formula; method; remark; E-modulus [GPa]
amorphous tellurium tin oxide (Sn/(Te+Sn) = 0.13); ML-r2SCAN+rVV10; a learned potential made the glass; 49
amorphous Co–Fe–Al–B (44 at.% Co, 34 at.% Fe, 12 at.% Al and 10 at.% B); ML-DFT-r2SCAN; "a learned potential made the glass; the modulus is about 15% above a fully relaxed glass's"; 157
amorphous Al61S20Te10Ti9 oxynitride with 9% N; ML-r2SCAN+rVV10; a learned potential made the glass; 108
amorphous Sn₀.₅₈Si₀.₃Zn₀.₁₂Ox; ML-r2SCAN+rVV10; a learned potential made the glass; 97
amorphous Ga–Ge–Se (35 at.% Ga, 13 at.% Ge and 52 at.% Se); ML-r2SCAN+rVV10; a learned potential made the glass; 41
amorphous In₀.₆₈Sn₀.₂₆W₀.₀₆Ox; ML-r2SCAN+rVV10; a learned potential made the glass; 108
amorphous Se61Ba27Co12 oxide; ML-r2SCAN+rVV10; a learned potential made the glass; 35
amorphous Fe–Ga–B (63 at.% Fe, 12 at.% Ga and 25 at.% B); ML-DFT-r2SCAN; "a learned potential made the glass; the modulus is about 15% above a fully relaxed glass's"; 168
amorphous lanthanum aluminum oxide (Al/(La+Al) = 0.22); ML-r2SCAN+rVV10; a learned potential made the glass; 83
amorphous silicon barium yttrium oxynitride (Si₀.₇₄Ba₀.₂₂Y₀.₀₄O₀.₈₉₈N₀.₅₇₄); ML-r2SCAN+rVV10; a learned potential made the glass; 90
amorphous As–Se (21 at.% As and 79 at.% Se); ML-r2SCAN+rVV10; a learned potential made the glass; 13
amorphous Sb64Zn36 oxide; ML-r2SCAN+rVV10; a learned potential made the glass; 92